Machine-learning estimates for known or invented materials:

Task: estimate the ML-r2SCAN result for amorphous W28Nb27Ca23Ti22 oxide (remark: a learned potential made the glass).
Answer: static dielectric constant 16

Q: What does ML-HSE06 give for As4 In5 P3 Ta4 (Cm)?
A: The formation energy is -0.4 eV/atom.

Task: estimate the ML-r2SCAN result for Cd1 F1 P2 Sr5 (I4/mcm).
Answer: hole mass 1.1 m_e

Q: What does ML-r2SCAN+rVV10 with HSE06 band edges give for Pb(111) on an orthorhombic perovskite-type CaZrO₃(001) substrate?
A: The electron barrier is 1.9 eV.

Task: estimate the ML-r2SCAN+rVV10 result for glassy Y₁₉.₆Al₁₀.₄Lu₁₀O₆₀ (remark: a learned potential made the glass).
Answer: formation energy -3.7 eV/atom

Q: What does ML-r2SCAN give for Hf on a 4H-SiC(000-1) substrate?
A: The interface energy is -0.5 J/m².

Q: What does ML-HSE06 with spin–orbit coupling give for the In₀.₃₇₅Al₀.₅₆₂₅Ga₀.₀₆₂₅P/InAlAs (In fraction 0.1875) interface on a (001) InP substrate (remark: this method failed a lab check)?
A: The hole barrier from the first layer into the second is -0.2 eV.

Q: What does ML-r2SCAN give for TiS on a SiGe(001) substrate?
A: The interface energy is 1.2 J/m².

Q: What does ML-r2SCAN+rVV10 give for S4 Ti1 Zr1 (P2/m)?
A: The bulk modulus is 39 GPa.

Task: estimate the ML-r2SCAN+rVV10 result for ZnGeN₂(010) on RbPrSe₂(0001) (remark: this method failed a lab check).
Answer: work of separation 0.3 J/m²

Task: estimate the ML-r2SCAN result for Rh1 Ti1 W1 (Cmcm).
Answer: shear modulus 85 GPa

Task: estimate the ML-r2SCAN result for O7 Pt2 Ra2 (R-3m).
Answer: predicted band gap 0.0 eV

Task: estimate the ML-r2SCAN+rVV10 with HSE06 band edges result for ThSe₂(100)/Ga₂AsP(100) [zincblende (110)].
Answer: valence offset (film less substrate) -0.6 eV

Q: What does ML-r2SCAN give for C1 Mn2 (P-3m1) (remark: without LO-TO splitting)?
A: The highest zone-center phonon frequency is 611 cm-1.

Task: estimate the ML-r2SCAN on a learned potential's paths result for La migration by the vacancy mechanism in La2AgGe3N2 (R32) (path: the easiest).
Answer: migration barrier 2.3 eV

Task: estimate the ML-r2SCAN+rVV10 result for glassy germanium-silicon-antimony-sulfur (17 at.% Ge, 45 at.% Si, 8 at.% Sb and 30 at.% S) (remark: a learned potential made the glass).
Answer: formation energy -0.1 eV/atom

Task: estimate the ML-r2SCAN+rVV10 result for H2 K1 O3 P1 S1 (001) (Cm).
Answer: ionization energy 5.8 eV

Task: estimate the ML-r2SCAN+rVV10 result for glassy Si₂₅.₂B₅.₆Sc₄.₂O₆₅ (remark: a learned potential made the glass).
Answer: Young's modulus 58 GPa

Task: estimate the ML model of the study of a defect (r2SCAN+rVV10, against HSE06's band edges, with one trapped carrier's self-interaction removed) result for Sb replacing Te in Cd1 Mg1 Te2 (P-4m2) (remark: further charges may be stable).
Answer: defect's formation energy in mid-gap, under the growth that favours it 0.9 eV

Task: estimate the ML-r2SCAN result for the Ba_Zn–Zn_Ba double antisite in Ba1 O2 Zn1 (Pnma) (charge: 0).
Answer: energy to exchange two nearby atoms 3.4 eV

Task: estimate the ML-r2SCAN+rVV10 with HSE06 band edges result for Nb₃Ge(111)/SrNiF₆(11-20) (remark: this method failed a lab check).
Answer: electron barrier 0.5 eV

Task: estimate the ML-r2SCAN result for As1 Ba1 F7 (P-1) (at 300 K).
Answer: isotopically pure lattice thermal conductivity 0.8 W/(m K)

Task: estimate the ML-r2SCAN+rVV10 with HSE06 band edges result for CaTe(100)/CaMg₂Sb₂(0001).
Answer: valence offset (film less substrate) -1.0 eV

Q: What does ML-r2SCAN+rVV10 give for Pd1 Rb2 Sb2 (Cmcm)?
A: The hole mass is 1.4 m_e.